Estimates for ideal, clean interfaces

Compound  Functional  Ideal work of separation (W_sep) [J/m²]
AgAlS₂(101) grown on SiSe₂(110)  surrogate r2SCAN+rVV10  0.38